Surrogate-model predictions

compound & theory & remark & work of separation [J/m²] \\
\hline
Pm3̄m HoMg(100)/P6₃/mmc Li₃As(0001) & surrogate r2SCAN+rVV10 & this method failed a lab check: work of separation & 1.12 \\
P3̄m1 Ta₂C(0001)/I4/mmm Mn₂Au(110) & surrogate r2SCAN+rVV10 & - & 4 \\